Values estimated by a neural network.

We ran ML-r2SCAN meta-GGA on the (100) surface plane of TaLaSe4 in I-4 and found that its ionization energy is 6.0 eV.

We ran ML-r2SCAN meta-GGA on the (11-1) surface of MgGa4Se7 in C2 and found that its ionization energy is 6.1 eV.

When the (221) surface plane of V3BAs3O16 in C2 is calculated with ML-r²SCAN+rVV10, the ionization energy is 7.2 eV.

When the (110) surface plane of CdSe (cadmium selenide) in F-43m is calculated with ML-r²SCAN+rVV10, the ionization energy is 6.0 eV.

When the (11-20) surface of Ca3Cd4Te6I2 in P3m1 is calculated with ML-r2SCAN meta-GGA, the ionization energy is 5.4 eV.

We ran ML-r²SCAN+rVV10 on the (010) surface of MgTe2F10 in Ibam and found that its ionization energy is 8.9 eV.

When the (110) surface plane of K2ZnSnO4 in C2221 is calculated with ML-r2SCAN meta-GGA, the ionization energy is 4.5 eV.

When the (100) surface plane of Mg3BeN2F2 in Imm2 is calculated with ML-r²SCAN+rVV10, the ionization energy is 4.3 eV.